Machine-learning estimates, not calculations

Crystal, Space group, System, Method, Remark, Result
wurtzite GaN, P63mc, Zn on Ga's site next to interstitial Ni, estimated hybrid DFT (HSE06), shallow levels aren't counted, transition level above valence band (0/-1) 2.48 eV
HfO2, Pca21, vacancy–Co defect pair (V_Hf–Co_i), ML-hybrid DFT (HSE06), shallow levels aren't counted, transition level above valence band (+1/-1) 1.42 eV
diamond (C), -, Sb–Li defect pair (Sb_C–Li_i), ML-hybrid DFT (HSE06), shallow levels aren't counted, transition level above valence band (+2/+1) 2.65 eV
ZnO, -, Ag–vacancy defect pair (AgZn–VZn), estimated hybrid DFT (HSE06), shallow levels aren't counted, transition level above valence band (+1/0) 0.39 eV
AlN, -, As–Ti defect pair (AsN–TiAl), ML-predicted hybrid DFT (HSE06), shallow levels aren't counted, transition level above valence band (+3/+2) 0.22 eV
GaAs, -, P–Fe defect pair (P_Ga–Fe_i), surrogate hybrid DFT (HSE06), shallow levels aren't counted, transition level above valence band (+1/0) 0.73 eV
rutile GeO2, P42/mnm, Mn on Ge's site next to interstitial H, surrogate hybrid DFT (HSE06), shallow levels aren't counted, transition level above valence band (+1/0) 1.83 eV
θ-Al2O3, C2/m, Se on O's site next to interstitial Fe, surrogate hybrid DFT (HSE06), shallow levels aren't counted, transition level above valence band (+1/0) 4.36 eV
monoclinic ZrO2, -, Cu–F defect pair (Cu_Zr–F_i), surrogate hybrid DFT (HSE06), shallow levels aren't counted, transition level above valence band (+1/0) 0.31 eV
4H-SiC, -, Ga–Mg defect pair (GaC–MgSi), surrogate hybrid DFT (HSE06), shallow levels aren't counted, transition level above valence band (+1/0) 0.73 eV
quartz (SiO2), P3221, Mg–Cu defect pair (Mg_Si–Cu_i), surrogate hybrid DFT (HSE06), shallow levels aren't counted, transition level above valence band (0/-1) 2.83 eV
cubic In2O3, -, Be–Zn defect pair (BeIn–ZnIn), surrogate hybrid DFT (HSE06), shallow levels aren't counted, transition level above valence band (-1/-2) 1.73 eV
InGaZnO4, P2/m, "gallium divacancy (VGa–VGa), ordered arrangement of the alloy atoms", surrogate hybrid DFT (HSE06), shallow levels aren't counted, transition level above valence band (0/-1) 1.66 eV
wurtzite BeO, P63mc, Hf–N defect pair (Hf_Be–N_i), surrogate hybrid DFT (HSE06), shallow levels aren't counted, transition level above valence band (+4/+3) 0.25 eV
h-BN, P63/mmc, Ta on B's site next to Zr on B's site, ML-predicted hybrid DFT (HSE06), shallow levels aren't counted, transition level above valence band (+3/+2) 1.32 eV
ordered Hf0.5Zr0.5O2, Pc, "S–Sr defect pair (SO–SrHf), ordered arrangement of the alloy atoms", ML-estimated hybrid DFT (HSE06), shallow levels aren't counted, transition level above valence band (0/-2) 2.56 eV
beta-Ga2O3, -, As–Se defect pair (AsGa–SeO), ML-estimated hybrid DFT (HSE06), shallow levels aren't counted, transition level above valence band (+2/0) 2.85 eV
Si, -, interstitial Cr atom next to an interstitial vanadium atom, ML-hybrid DFT (HSE06), shallow levels aren't counted, transition level above valence band (+2/+1) 0.28 eV
cubic Y2O3, Ia-3, Na–Cu defect pair (Na_Y–Cu_i), surrogate hybrid DFT (HSE06), shallow levels aren't counted, transition level above valence band (0/-1) 2.98 eV
zircon-type HfSiO4, -, Re–W defect pair (ReSi–WSi), ML-predicted hybrid DFT (HSE06), shallow levels aren't counted, transition level above valence band (-2/-3) 6.53 eV
GaP, -, gallium divacancy (VGa–VGa), estimated hybrid DFT (HSE06), shallow levels aren't counted, transition level above valence band (-3/-4) 1.56 eV
beta-Si3N4, -, Be–Ta defect pair (BeSi–TaSi), estimated hybrid DFT (HSE06), shallow levels aren't counted, transition level above valence band (+1/0) 0.16 eV
hexagonal La2O3, -, Sn–vacancy defect pair (SnLa–VO), ML-hybrid DFT (HSE06), shallow levels aren't counted, transition level above valence band (-2/-3) 4.61 eV